Approximate values from a learned model (not simulated directly):

Compound, Functional, Barrier height for holes going from the film to the substrate [eV]
tin disulfide (0001) [P3̄m1]/aluminum fluoride (011̄2) [R3̄c] interface, ML-r²SCAN+rVV10 with HSE06 band edges, 5.78